# Properties predicted by machine learning for real and hypothetical materials (not calculations)

At the ML-DFT-r2SCAN level, LaY3H4S4 (Pbcn) shows a h⁺ polaron eff. mass of 0.81 mₑ.
According to ML-r2SCAN+U, Sr6PuNiOsO12 (P2) has a phonon free energy F_ph(298 K) of 15 meV/atom.
According to ML-DFT-HSE06, BaLuB4S7 (P21) has an estimated minimum vertical gap between the valence and conduction bands of 2.64 eV.
At the ML-r2SCAN + SOC level, CaSr2I6 (Immm, no. 71) shows a CB spin-splitting coefficient α of 0.0000 eV Å.
According to ML-r2SCAN+rVV10 shifted to the HSE06 gap, V6RbI11 (P6322, no. 182) has a direct absorption onset at α = 1 μm⁻¹ of 2.85 eV.
According to ML-r2SCAN+rVV10, AlGa2As3 (I-4m2, no. 119) has a m*_DOS,h of 1.19 mₑ.
At the ML-r2SCAN+rVV10 level, Cs3Au3Sb2 (R-3m) shows an estimated lowest direct bandgap including spin-orbit interaction of 1.47 eV.
At the ML-r2SCAN+rVV10 level, VLa4S3 (Cmmm, no. 65) shows a bare Drude plasma energy of 2.33 eV.
At the ML-DFT-r2SCAN level, CrZn3Ca2 (Fmmm, no. 69) shows an abs. cross section per particle volume (small sphere in water, 400–700 nm) of 27.6 μm²/μm³.
At the ML-DFT-r2SCAN level, Zr2Mg3Fe (P4/mmm) shows a magnetic moment of 0.001 μB per atom.
At the ML-r2SCAN+rVV10 shifted to the HSE06 gap level, C12H14ZnF2N2O8 (C2/m) shows an estimated absorption edge offset above E_g of 0.085 eV.
According to ML-DFT-r2SCAN, Au2V3Sb (Cm, no. 8) has a 650 nm reflectance of 50.7 %.
According to ML-DFT-r2SCAN, Pt6Ni (C2/m, no. 12) has a C66 of 89.9 GPa.
According to ML-r2SCAN+rVV10, La4C2Br5 (Immm) has a Young's modulus E of 47.4 GPa.
According to ML-r2SCAN+rVV10 with HSE06 band edges, Pnma IrSi(011) on R3m MoS2(0001) (remark: this method failed a lab check) has a p-type Schottky barrier of 0.88 eV.
According to ML-DFT-r2SCAN, Rh5Ni4Zn6O5 (R32, no. 155) has a daylight transmittance of a 10 nm film of 32.7 %.